## Mg<sub>3</sub>In<sub>4</sub>V (I4/mmm, No. 139)
ML-r²SCAN results
A^U: 0.4

## HfMo<sub>2</sub>O<sub>8</sub> (C2/m, No. 12)
ML-r2SCAN+rVV10 results
A^U: 3

## ordered Hf<sub>0.75</sub>Ti<sub>0.25</sub>C (Pm-3m, No. 221)
ML-r²SCAN results
A^U: 0.012

## Nd<sub>3</sub>BC<sub>3</sub> (Cmcm, No. 63)
ML-r²SCAN results
A^U: 1.1

## Pt2NiAs2 (P63mc)
ML-r²SCAN results
A^U: 0.5

## SrInMg (I4mm, No. 107)
ML-r²SCAN results
A^U: 0.9

## TiNb<sub>2</sub>Zn<sub>6</sub> (P6/mmm, No. 191)
ML-r²SCAN results
A^U: 0.14

## Ca<sub>2</sub>Cu<sub>4</sub>SbAs<sub>3</sub> (P-4m2, No. 115)
ML-r²SCAN results
A^U: 0.25